Task: estimate the ML-HSE06+SOC result for GaAs₁₋ₓSbₓ (x = 0.4375)/In₀.₃₇₅Al₀.₃₁₂₅Ga₀.₃₁₂₅As (substrate: InP(110)) (remark: this method failed a lab check).
Answer: CBM of the second layer relative to the first layer -0.10 eV

Task: estimate the ML-DFT-r2SCAN result for monoclinic AlAsO₃ (100) (C2/m).
Answer: IP 6.39 eV

Task: estimate the ML-r2SCAN+rVV10 result for non-crystalline Ge₁₈Sb₆₆P₁₆ (at.%) (remark: a learned potential made the glass).
Answer: elastic modulus 35.7 GPa

Q: What does ML-r2SCAN+rVV10 give for tetragonal ScInGe (P4/nmm)?
A: The bare plasma frequency ωpl is 4.38 eV.

Q: What does ML-DFT-r2SCAN give for orthorhombic Mg₂P₂Se₆ (Pnma)?
A: The enthalpy of formation is -0.69 eV/atom.

Task: estimate the ML-r2SCAN+rVV10 with HSE06 band edges result for ZrTe₃ (001) (P2₁/m) on a CaO (100) (Fm3̄m) substrate (remark: this method failed a lab check).
Answer: n-type SBH 4.47 eV

Task: estimate the ML-DFT-r2SCAN result for orthorhombic Cu₄Ni₁₀GeSe₁₉ (Amm2).
Answer: bare plasma frequency ωpl 2.24 eV

Task: estimate the ML-DFT-r2SCAN result for amorphous Si65Sc28Al7 oxide (remark: a learned potential made the glass).
Answer: predicted Eg including tail states 4.33 eV

Task: estimate the ML-r2SCAN+rVV10 with HSE06 band edges result for a Liᵢ center in α-Mg₃Sb₂ (defect formation energy minimized over growth conditions) (remark: further charges may be stable).
Answer: defect formation energy at mid-gap 0.31 eV

Q: What does ML-DFT-r2SCAN give for orthorhombic Sc₄RuRh₃ (Pmmm)?
A: The compression modulus is 152 GPa.

Q: What does an ML model of the study of adsorption in HSE06+D4 (starting from r2SCAN+rVV10's structures) give for triclinic BeCdSiP₄ (102̄) (P1̄)?
A: The CO adsorption energy (HSE06+D4) is -0.80 eV.

Task: estimate the ML-DFT-r2SCAN result for orthorhombic CaCd₁₀Sn₂ (001) (Fmmm).
Answer: surface energy per unit area 0.50 J/m²

Q: What does ML-r2SCAN+rVV10 give for a Pt (111) coating on MoO₂ (010) (remark: this method failed a lab check)?
A: The interface separation energy is 1.13 J/m².

Task: estimate the ML-DFT-r2SCAN result for orthorhombic BaCaGeO₄ (Pnma).
Answer: predicted band gap 4.48 eV

Task: estimate the ML-DFT-HSE06 result for TiScMoAl (F-43m).
Answer: predicted band gap 0.00 eV

Task: estimate the ML-DFT-r2SCAN result for Ba2Cu6Ni5 (I-42m).
Answer: bare plasma frequency ωpl 2.38 eV

Task: estimate the ML-r2SCAN and r2SCAN+rVV10 result for LiTlHPO3 (C2).
Answer: high-frequency dielectric constant 3.29

Task: estimate the ML-r2SCAN with HSE06's shift result for non-crystalline (SiO₂)₀.₆₉₃(Y₂O₃)₀.₂₂₂(B₂O₃)₀.₀₅₂(Al₂O₃)₀.₀₃₃ (remark: a learned potential made the glass; this method failed a lab check).
Answer: predicted optical band gap (Tauc) 6.48 eV

Q: What does ML-DFT-r2SCAN give for one yttrium and one lutetium atom with their lattice sites swapped in monoclinic Lu₁₅YO₂₄ (C2) (charge: 0)?
A: The energy required to interchange two atoms on nearby lattice sites is -0.13 eV.

Task: estimate the ML-DFT-HSE06 result for vacancy-ordered double perovskite Cs₂TiI₆ (110) (from the bulk band edges).
Answer: IP 6.37 eV

Task: estimate the ML-DFT-r2SCAN result for monoclinic double perovskite Sr₂CaMoO₆ (012) (from the bulk band edges).
Answer: IP 6.33 eV

Task: estimate the ML-DFT-r2SCAN result for MgRh2Sn4 (Fddd).
Answer: predicted band gap 0.00 eV

Q: What does ML-r2SCAN and HSE06 give for rhombohedral NaAl₂IrO₅ (R3m)?
A: The high-frequency dielectric constant is 3.85.

Q: What does ML-r2SCAN+rVV10 give for 1L-BiOI/TaC (100)?
A: The work of adhesion W_adh for rigid separation is 0.48 J/m².